| compound | space group | functional | interband ε2 (2 eV) |
|---|---|---|---|
| tetragonal CaRe<sub>2</sub>Si<sub>2</sub> | I4/mmm, tetragonal | ML-r²SCAN | 15.5 |
| tetragonal Ga<sub>2</sub>IrPt | I4/mmm, tetragonal | ML-r²SCAN | 15.4 |